Estimates from a network trained on simulations for possibly hypothetical materials (not first-principles results)

The Pb–Ga exchange defect in AlPb2Ga2 (#139) (charge: 0) was studied in ML-DFT (r2SCAN), where its E_f (close antisite pair) equals 0.57 eV. Within ML-DFT (r2SCAN), a (021)-oriented Zr5As13Os9S10 surface (#65) is found to have a surface energy σ of 1.12 J/m^2. SrSn3Te4 (#65) was studied in ML-r2SCAN+rVV10, where its ΔE_f equals -0.68 eV per atom. Within ML-DFT (r2SCAN), a neutral vacant N site in FeSi17N24 (#6) (μ_N at the N-rich limit) is found to have a defect formation enthalpy ΔH_f of 2.20 eV. Sc2CdIn2Mo2O13 (#2) was studied in ML-hybrid DFT (HSE06), where its predicted electronic band gap equals 3.64 eV. Ba4InGa7Te16 (I422) was studied in ML-r2SCAN+rVV10, where its hole effective mass m_h* equals 0.73 m0. Within ML-r2SCAN+rVV10, Eu2YZrAl3 (#15) is found to have a predicted electronic band gap of 0.00 eV. O on P's site in IrPTe (Pbca) was studied in ML-hybrid DFT (HSE06) (remark: further charges may be stable), where its (1+/0) charge transition level above the VBM equals 0.99 eV.